Estimates for ideal, clean interfaces

P6222 TaGe2(0001) on R-3m CdCl2(0001)
functional: ML-predicted r²SCAN+rVV10
remark: this method failed a lab check: work of separation
ideal work of separation: 0.51 J/m²

P42/n Hf3Ge(110) on Im-3m Ta(110)
functional: ML-predicted r²SCAN+rVV10
ideal work of separation: 4.42 J/m²

cadmium tin phosphide (100) [I-42d] covered by AlInP2(001) [P-4m2] [zincblende (100)]
functional: ML-predicted r²SCAN+rVV10
ideal work of separation: 0.81 J/m²

AgMg(110)/titanium monoboride (101)
functional: ML-predicted r²SCAN+rVV10
remark: this method has passed no lab check, and failed one on pairs that react
ideal work of separation: 2.68 J/m²

lanthanum chromite (001) [Pnma] covered by dicopper tin trisulfide (010) [Cc]
functional: ML-predicted r²SCAN+rVV10
ideal work of separation: 1.44 J/m²

niobium diselenide (0001) [P6_3/mmc] covered by niobium phosphide (101) [I4_1md]
functional: ML-predicted r²SCAN+rVV10
ideal work of separation: 1.17 J/m²

P4/mmm BaNb7O9(001) on Pm-3m ThRh3(111)
functional: ML-predicted r²SCAN+rVV10
ideal work of separation: 1.75 J/m²

strontium orthotitanate (001) [I4/mmm] covered by lithium(110) [Im-3m]
functional: ML-predicted r²SCAN+rVV10
remark: this method failed a lab check: work of separation
ideal work of separation: 0.93 J/m²

vanadium dihydride (111) [Fm-3m] covered by magnesium(0001) [P6_3/mmc]
functional: ML-predicted r²SCAN+rVV10
ideal work of separation: 1.61 J/m²

aluminum tetraoxycarbide (010) [Cmc2_1] covered by tantalum diantimonide (10-1) [C2/m]
functional: ML-predicted r²SCAN+rVV10
remark: this method failed a lab check: work of separation
ideal work of separation: 0.77 J/m²

P63/mmc CuScO2(11-20) on P42/mbc PdSe(001)
functional: ML-predicted r²SCAN+rVV10
ideal work of separation: 1.06 J/m²

AgYTe2(001) [P-42_1m] covered by MgCu2(100) [Fd-3m]
functional: ML-predicted r²SCAN+rVV10
remark: this method failed a lab check: work of separation
ideal work of separation: 1.07 J/m²

Pm-3m Pd3Sn(100) on Cmcm SnSe(010)
functional: ML-predicted r²SCAN+rVV10
remark: this method failed a lab check: work of separation
ideal work of separation: 1.82 J/m²

beryllium(0001)/vanadium monoboride (111)
functional: ML-predicted r²SCAN+rVV10
remark: this method has passed no lab check, and failed one on pairs that react
ideal work of separation: 4.33 J/m²

Pm-3m YbPd(111) on Pnnm FeP2(101)
functional: ML-predicted r²SCAN+rVV10
remark: this method failed a lab check: work of separation
ideal work of separation: 2.87 J/m²

cobalt(0001) [P6_3/mmc] covered by trinickel boride (010) [Pnma]
functional: ML-predicted r²SCAN+rVV10
ideal work of separation: 4.8 J/m²

Pa-3 ZnSe2(110) on C2/m SrBi2O4(100)
functional: ML-predicted r²SCAN+rVV10
ideal work of separation: 0.32 J/m²

TiRe(111) [Pm-3m] covered by zirconium dodecaboride (111) [Fm-3m]
functional: ML-predicted r²SCAN+rVV10
ideal work of separation: 6.29 J/m²

Pmmn Cu3Al(021) on I41md NbAs(101)
functional: ML-predicted r²SCAN+rVV10
ideal work of separation: 2.37 J/m²

Ti3InN(100) [Pm-3m] covered by scandium arsenide (100) [Fm-3m]
functional: ML-predicted r²SCAN+rVV10
ideal work of separation: 2.06 J/m²

zinc(0001)/ceria(111)
functional: ML-predicted r²SCAN+rVV10
remark: this method failed a lab check: a work of adhesion's change between two substrates
ideal work of separation: 1.07 J/m²

titanium(0001)/zirconium silicate (101)
functional: ML-predicted r²SCAN+rVV10
remark: this method failed a lab check: a work of adhesion's change between two substrates
ideal work of separation: 2.48 J/m²

Ba2ZrS4(110) [I4/mmm] covered by sodium lutetium sulfide (0001) [R-3m]
functional: ML-predicted r²SCAN+rVV10
ideal work of separation: 0.27 J/m²

P4/nmm BiOCl(001) on Fm-3m LaP(100)
functional: ML-predicted r²SCAN+rVV10
ideal work of separation: 0.38 J/m²

Gd3NbO7(100) [Cmcm] covered by pentatitanium trisilicide (10-10) [P6_3/mcm]
functional: ML-predicted r²SCAN+rVV10
remark: this method failed a lab check: work of separation
ideal work of separation: 2.27 J/m²

CsS(011) [Immm] covered by Hf2N2S(0001) [P-3m1]
functional: ML-predicted r²SCAN+rVV10
ideal work of separation: 0.33 J/m²

nickel monoaluminide (110)/La-terminated lanthanum oxyorthosilicate (010)
functional: ML-predicted r²SCAN+rVV10
remark: this method failed a lab check: a work of adhesion's change between two substrates
ideal work of separation: 1.51 J/m²

cesium oxide (10-14) [R-3m] covered by indium phosphide (100) [F-43m]
functional: ML-predicted r²SCAN+rVV10
ideal work of separation: 1.04 J/m²

TaNi2(110) [I4/mmm] covered by platinum(100) [Fm-3m]
functional: ML-predicted r²SCAN+rVV10
ideal work of separation: 5.38 J/m²

Zn(0001) on MoSi2(001) (molybdenum disilicide structure)
functional: ML-predicted r²SCAN+rVV10
remark: this method has passed no lab check, and failed one on pairs that react
ideal work of separation: 1.86 J/m²

rubidium hexachloroplatinate (111) [Fm-3m] covered by diplatinum silicide (101) [I4/mmm]
functional: ML-predicted r²SCAN+rVV10
remark: this method failed a lab check: work of separation
ideal work of separation: 0.65 J/m²

ZrMo2(100) [Fd-3m] covered by HoMg(110) [Pm-3m]
functional: ML-predicted r²SCAN+rVV10
ideal work of separation: 3.16 J/m²